Calculated results with some random noise added

## BN [P63/mmc], +1 state of Al interstitial, hexagonal
approximate r2SCAN results
hopping barrier for long-range diffusion (within the (0 0 1) plane): 0.29 eV